a VCoSi/GaP(001) Schottky junction was studied in ML-r2SCAN with HSE06 band edges (remark: this method failed a lab check), where its n-type SBH equals 1.23 eV.
a VSi₂/O-terminated diamond(001) Schottky junction was studied in ML-r2SCAN with HSE06 band edges (remark: this method failed a lab check), where its n-type SBH equals 3.08 eV.
Within ML-r2SCAN with HSE06 band edges, a NbH₂/GaN(0001) Schottky junction (remark: this method failed a lab check) is found to have an n-type SBH of 1.13 eV.
a PtSn₄/AlSb(001) Schottky junction was studied in ML-r2SCAN with HSE06 band edges (remark: this method failed a lab check), where its n-type SBH equals 0.94 eV.
Within ML-r2SCAN with HSE06 band edges, a ScH₂/Ge(110) Schottky junction (remark: this method failed a lab check) is found to have an n-type SBH of 0.51 eV.
a RhGa/ZnO(101̄0) Schottky junction was studied in ML-r2SCAN with HSE06 band edges (remark: this method failed a lab check), where its n-type SBH equals 0.01 eV.
Zr5Si3 on BAs(110) was studied in ML-r2SCAN with HSE06 band edges (remark: this method failed a lab check), where its n-type SBH equals 1.35 eV.
Within ML-r2SCAN with HSE06 band edges, a TiIr/β-Ga₂O₃(100) Schottky junction (remark: this method failed a lab check) is found to have an n-type SBH of 0.25 eV.
a ScIn₃/GaP(110) Schottky junction was studied in ML-r2SCAN with HSE06 band edges (remark: this method failed a lab check), where its n-type SBH equals 1.10 eV.
Within ML-r2SCAN with HSE06 band edges, a NbSn₂/O-terminated diamond(111) Schottky junction (remark: this method failed a lab check) is found to have an n-type SBH of 3.96 eV.
LaPt5 on Si(001) was studied in ML-r2SCAN with HSE06 band edges (remark: this method failed a lab check), where its n-type SBH equals 0.62 eV.
a VIr₃/CdTe(110) Schottky junction was studied in ML-r2SCAN with HSE06 band edges (remark: this method failed a lab check), where its n-type SBH equals 0.06 eV.